Q: What does ML-PBEsol give for rhombohedral CN2Zr6 (R3)?
A: The bulk elastic modulus is 162 GPa.

Q: What does ML-r2SCAN give for orthorhombic NbRu4Tc3Zn6 (Cmcm)?
A: The E_f is -0.08 eV/atom.

Q: What does ML-r²SCAN+rVV10 give for orthorhombic FNTi (Pmmn) (temperature: 300 K)?
A: The lattice thermal conductivity without isotope scattering is 12.4 W/mK.

Task: estimate the ML-r²SCAN+rVV10 with HSE06 band edges result for the β-Lu2Si2O7(110)/cubic ZnFe2O4(100) heterointerface.
Answer: valence band discontinuity ΔEv (positive if higher in Lu2Si2O7) -0.84 eV

Task: estimate the ML-r²SCAN, quasi-harmonic to first order result for rhombohedral LiSc3Se7Ta (R-3m).
Answer: r²SCAN orientation-averaged coefficient of linear thermal expansion at 300 K 17.5 10⁻⁶/K

Q: What does ML-r2SCAN give for crystalline Ta3Ni deposited on ZrO2, with 7 O/nm² at the interface (remark: a learned potential made the glass; this method failed a lab check)?
A: The metal gate effective work function is 3.88 eV.

Q: What does ML-r²SCAN+U give for tetragonal Co2Cr2Mg3O11 (I41/a)?
A: The G-modulus is 63 GPa.

Task: estimate the ML-r2SCAN result for the (0 0 1) surface plane of tetragonal B7SV14W2 (I4/m).
Answer: energy of hydrogen adsorption with the regularized-restored SCAN (r²SCAN) functional -1.24 eV